{"compound": "ZrTi2N", "space_group": "Ibam", "system": "v(N)^×, N-rich limit", "method": "ML-r2SCAN", "formation energy [eV]": 4.65}
{"compound": "crystalline Au3Ni on amorphous Al2O3", "method": "ML-r2SCAN", "remark": "a learned potential made the glass; this method failed a lab check", "EWF [eV]": 5.15}
{"compound": "AgHg2InTe4", "space_group": "I-42m", "system": "temp. 300 K", "method": "ML-r2SCAN", "monoisotopic lattice thermal conductivity [W/mK]": 0.69}
{"compound": "palmierite-type Ba3V2O8", "system": "F(O)", "method": "ML-DD-RSH-CAM", "remark": "further charges may be stable", "trap level Et − Ev (1+/0) [eV]": 3.80}
{"compound": "MnRh2O4(001) surface", "space_group": "Pnma", "method": "ML-r²SCAN+U", "γ_surf [J/m²]": 1.50}
{"compound": "Dy3InC", "space_group": "Pm-3m", "method": "ML-r2SCAN", "remark": "without LO-TO splitting", "highest Γ-point phonon frequency [cm-1]": 322}
{"compound": "GaSe monolayer/Cr(110) interface", "method": "ML-r²SCAN+rVV10 with HSE06 band edges", "remark": "this method failed a lab check", "barrier height ΦBn [eV]": 0.93}
{"compound": "Sn2NiIr3Sb4", "space_group": "P-4m2", "method": "ML-r2SCAN", "enthalpy of formation [eV atom⁻¹]": -0.22}